Calculated results with some random noise added

Compound, Symmetry, Case, Functional, Remark, Result
diamond cubic Si, -, complex formed by an interstitial fluorine atom and a substitutional tellurium impurity (F_{i}–Te_{Si}), approximate DFT-HSE06, -, binding energy (positive if they attract) (Te_Si(+1) + F_i(-1) → Te_Si–F_i(0)) 1.62 eV
monoclinic ZrO2, P21/c, complex formed by a zirconium vacancy and germanium substituting for zirconium (VZr–GeZr), approximate DFT-HSE06, the host may rearrange around Ge_Zr–v_Zr(0); the host may rearrange around v_Zr(0); v_Zr can rearrange into a lower defect, binding energy (positive if they attract) (between neutral defects) 0.81 eV
α-Al2O3, -, complex formed by germanium substituting for aluminum and germanium substituting for aluminum (GeAl–GeAl), approximate DFT-HSE06, -, binding energy (positive if they attract) (between neutral defects) 0.61 eV
monoclinic HfO2, P21/c, complex formed by lanthanum substituting for hafnium and fluorine substituting for oxygen (LaHf–FO), approximate DFT-HSE06, the host may rearrange around F_O–La_Hf(+2); the host may rearrange around La_Hf(+1), binding energy (positive if they attract) (F_O(+1) + La_Hf(+1) → F_O–La_Hf(+2)) 0.45 eV
beta-Ga2O3, -, complex formed by nitrogen substituting for oxygen and carbon substituting for oxygen (NO–CO), approximate DFT-HSE06, -, binding energy (positive if they attract) (C_O(+3) + N_O(0) → C_O–N_O(+3)) 2.51 eV